Machine-learning estimates, not calculations

Task: estimate the surrogate HSE06 result for a complex of sodium at a hafnium site and a sodium atom at an interstitial site in polar orthorhombic HfO2.
Answer: binding energy (positive if they attract) (between neutral defects) 5.43 eV

Task: estimate the surrogate HSE06 result for a single N interstitial directly beside Zr occupying one Ga site in wurtzite GaN (space group P63mc).
Answer: binding energy (positive if they attract) (Zr_Ga(+1) + N_i(+1) → Zr_Ga–N_i(+2)) -0.47 eV